Surrogate-model predictions

When Pnma Co2Si(100) on R-3m RbDyO2(10-14) is calculated with estimated r2SCAN+rVV10 (remark: this method failed a lab check: work of separation), the interface separation energy is 1.83 J/m^2. We ran estimated r2SCAN+rVV10 on the TiC (100)/ZrSi₂ (010) interface and found that its interface separation energy is 2.69 J/m^2. When P63/mmc Cd(10-11) on R-3m HgIn(11-20) is calculated with estimated r2SCAN+rVV10, the interface separation energy is 1.17 J/m^2. We ran estimated r2SCAN+rVV10 on Hf (0001) in contact with α-MoB-structured MoB (112) (remark: this method has passed no lab check, and failed one on pairs that react) and found that its work of interfacial separation per unit area is 4.53 J/m^2. We ran estimated r2SCAN+rVV10 on the CuAu₃ (110)/MgAl₂Se₄ (0001) interface (remark: this method failed a lab check: work of separation) and found that its interface separation energy is 0.55 J/m^2. We ran estimated r2SCAN+rVV10 on the Zr₅Te₄ (100)/BaSiN₂ (010) interface (remark: this method failed a lab check: work of separation) and found that its interface separation energy is 0.32 J/m^2. When the hexagonal Co (10-11)/TiSe (10-10) interface is calculated with estimated r2SCAN+rVV10, the interface separation energy is 2.75 J/m^2. We ran estimated r2SCAN+rVV10 on the Zr (0001)/BaZnF₄ (010) interface (remark: this method failed a lab check: work of separation) and found that its interface separation energy is 0.96 J/m^2. We ran estimated r2SCAN+rVV10 on the hexagonal MoTe₂ (0001)/PbSe (100) interface and found that its interface separation energy is 0.38 J/m^2. We ran estimated r2SCAN+rVV10 on the Y₂C₃ (110)/Rb₂Se (110) interface (remark: this method failed a lab check: work of separation) and found that its interface separation energy is 0.96 J/m^2. When the HoRh (110)/PrCd (111) interface is calculated with estimated r2SCAN+rVV10, the interface separation energy is 2.29 J/m^2. We ran estimated r2SCAN+rVV10 on P6/mmm BaAg5(0001) on Fd-3m Si(111) (remark: this method failed a lab check: work of separation) and found that its interface separation energy is 2.21 J/m^2. We ran estimated r2SCAN+rVV10 on the hexagonal BN (0001)/BaZnOS (001) interface and found that its interface separation energy is 0.28 J/m^2. When the cubic CdS (110)/DyCl₃ (010) interface is calculated with estimated r2SCAN+rVV10, the interface separation energy is 0.18 J/m^2. When P4/nmm Bi2OS2(001) on R-3m KPrS2(10-14) is calculated with estimated r2SCAN+rVV10, the interface separation energy is 0.4 J/m^2. We ran estimated r2SCAN+rVV10 on the TaMoN (001)/TiB (210) interface and found that its interface separation energy is 3.85 J/m^2. When the Pb (110)/Ba₂ZnSb₂ (010) interface is calculated with estimated r2SCAN+rVV10 (remark: this method failed a lab check: work of separation), the interface separation energy is 0.69 J/m^2. We ran estimated r2SCAN+rVV10 on the VRh₃ (111)/LiO (0001) interface (remark: this method failed a lab check: work of separation) and found that its interface separation energy is 1.1 J/m^2. We ran estimated r2SCAN+rVV10 on Im-3m Mo(110) on Immm CsS(010) (remark: this method failed a lab check: work of separation) and found that its interface separation energy is 1.42 J/m^2. We ran estimated r2SCAN+rVV10 on the SrTl (110)/Ru₅Si₃ (110) interface and found that its interface separation energy is 2.54 J/m^2. When F-43m InP(110) on R-3m KTbS2(10-14) is calculated with estimated r2SCAN+rVV10, the interface separation energy is 0.57 J/m^2. When the NiSb₂ (010)/YH₂ (111) interface is calculated with estimated r2SCAN+rVV10, the interface separation energy is 1.38 J/m^2. We ran estimated r2SCAN+rVV10 on the Li (100)/Cr₃C (011) interface and found that its interface separation energy is 2.5 J/m^2. When the LaTe (100)/tetragonal HfO₂ (001) interface is calculated with estimated r2SCAN+rVV10 (remark: this method failed a lab check: work of separation), the interface separation energy is 0.95 J/m^2.